crystal & symmetry & case & functional & defect formation energy [eV] \\
\hline
SrY3Ga2Ir2O12 & #148 & neutral O vacancy, under oxygen-rich conditions & ML-r²SCAN & 3.75 \\
Sc2Ru2Cu2PdZn & #115 & neutral Zn vacancy, under zinc-rich conditions & ML-r²SCAN & 2.07 \\
Ba11CaSi10Ir7 & #71 & neutral Si vacancy, under silicon-rich conditions & ML-r²SCAN & 2.61 \\
GeIr3 & #221 & neutral Ge vacancy, under germanium-rich conditions & ML-r²SCAN & 2.04 \\
Ca9Sn2Mo3Pd6O34 & #15 & neutral Ca vacancy, under calcium-rich conditions & ML-r²SCAN & 9.29 \\
Gd3Ru2Si2N3 & I4/mmm & neutral N vacancy, N-rich & ML-r²SCAN & 2.96 \\
Sr2Hf(SO4)2·6H2O & #14 & neutral O vacancy, under oxygen-rich conditions & ML-r²SCAN & 3.00 \\
Ba2NiN2 & #139 & neutral N vacancy, under nitrogen-rich conditions & ML-r²SCAN & 1.65 \\
Li2ZnPd & #123 & neutral Zn vacancy, under zinc-rich conditions & ML-r²SCAN & 0.91 \\
LaSc3Nb7Zn5N19 & #63 & neutral N vacancy, under nitrogen-rich conditions & ML-r²SCAN & 0.61 \\
LaPd2Au3 & Cmcm & neutral Pd vacancy, Pd-rich & ML-r²SCAN & 0.93 \\
Zr6SbN & #148 & neutral N vacancy, under nitrogen-rich conditions & ML-r²SCAN & 4.16 \\